Estimated by a model fitted to DFT

[estimated HSE06] cuprite Cu2O, Y atom occupying a Cu site paired with interstitial Cl: neutral binding energy = 0.76 eV
[ML-predicted r2SCAN] zinc-blende ZnTe, Hf in interstitial configuration with charge +4: kinetic barrier to long-range diffusion = 1.66 eV
[estimated HSE06] diamond-cubic Ge [Fd-3m], nearest-neighbor pair of a sulfur atom occupying a germanium site and substitutional iodine on the germanium sublattice: binding energy (positive if they attract) (I_Ge(+1) + S_Ge(0) → I_Ge–S_Ge(+1)) = 2.05 eV
[ML-HSE06] bixbyite Sc2O3, Mg_Sc-Cr_i complex (remark: shallow levels aren't counted): distance of the +1/0 level below the conduction band = 2.36 eV
[ML-predicted r2SCAN] Cu [Fm-3m], Cu-site B with an adjacent Cu vacancy, fcc: migration barrier = 0.87 eV
[surrogate HSE06] CaF2 [Fm-3m], Mo on Ca's site next to Na on Ca's site: binding energy (positive if they attract) (between neutral defects) = 5.46 eV
[surrogate HSE06 hybrid DFT] diamond cubic elemental silicon [Fd-3m], complex formed by vanadium at an interstitial site and P at a substitutional site: E_b ((P_Si-vanadium_i)• from P_Si• + vanadium_i×, > 0 is attractive) = 0.19 eV
[ML-estimated HSE06] θ-Al2O3, nearest-neighbour pair of Li occupying one Al site and a single N atom replacing O (remark: shallow levels aren't counted): energy of the -2/-3 transition below the conduction band bottom = 2.19 eV
[estimated HSE06] wurtzite ZnO, Ge-on-Zn substitution directly beside a single Lu atom replacing Zn: pair binding energy (Ge_Zn(+1) + Lu_Zn(+1) → Ge_Zn–Lu_Zn(+2)) = -0.41 eV
[ML-HSE06] monoclinic HfO2, nearest-neighbor pair of substitutional W on the Hf sublattice and Ti replacing a Hf atom: binding energy of the complex formed via Ti_Hf(0) + W_Hf(+2) → Ti_Hf–W_Hf(+2) = 0.22 eV
[ML-predicted r2SCAN] Ga2O3 [C2/m], interstitial palladium diffusion, β-phase, charge +2: migration barrier = 0.78 eV
[surrogate HSE06] 3C-SiC [F-43m], complex of substitutional Ga on the Si sublattice and N in place of one C atom: binding energy (positive if they attract) (Fermi level at the conduction band's bottom) = 0.94 eV
[ML-predicted HSE06] alpha-quartz SiO2 [P3221], C in place of one O atom next to a Cr interstitial: equilibrium binding energy at the conduction band's bottom = 0.79 eV
[ML-HSE06] wurtzite AlN, substitutional Ta on the Al site paired with substitutional Ga on the Al site at nearest-neighbour distance (remark: shallow levels aren't counted): thermodynamic +2/+1 level above the valence band = 3.56 eV
[estimated HSE06] wurtzite GaN, Hf on Ga's site next to interstitial N (remark: shallow levels aren't counted): location of ε(+2/+1) above the valence band edge = 0.93 eV
[surrogate HSE06] h-BN, complex of C occupying one B site and Y substituting for B at nearest-neighbour separation: pair binding energy at total charge +1 = 0.94 eV